Machine-learning estimates, not calculations

ML-estimated r2SCAN+rVV10 gives a hexagonal BaAgP(0001)/rhombohedral Bi2Te2Se(0001) junction a work of separation per unit area of 0.8 J m-2. ML-estimated r2SCAN+rVV10 predicts that a marcasite-type CuSe2(010)/ε-GaSe(0001) junction (remark: this method failed a lab check: work of separation) has a work of separation per unit area of 0.2 J m-2. ML-estimated r2SCAN+rVV10 gives a trigonal HfTe2(0001)/rhombohedral Sb(0001) junction a work of separation per unit area of 0.3 J m-2. ML-estimated r2SCAN+rVV10 gives Zr(0001) bonded to TaN-ended tungsten carbide-structured TaN(10−11) (remark: this method has passed no lab check, and failed one on pairs that react) an interface separation energy of 4.5 J m-2. ML-estimated r2SCAN+rVV10 gives a tetragonal Hf3Ge2(110)/tetragonal Ni2B(110) junction a work of separation per unit area of 4.6 J m-2. ML-estimated r2SCAN+rVV10 predicts that a SnSe(100) (Pnma)/hexagonal SrIn2P2(10-10) junction has a work of separation per unit area of 0.5 J m-2. ML-estimated r2SCAN+rVV10 predicts that Ti(0001) bonded to PbF2(110) (remark: this method failed a lab check: a work of adhesion's change between two substrates) has an interface separation energy of 2.8 J m-2. ML-estimated r2SCAN+rVV10 predicts that P-3m1 La2O3(0001) on Fm-3m SnTe(111) has a work of separation per unit area of 0.3 J m-2.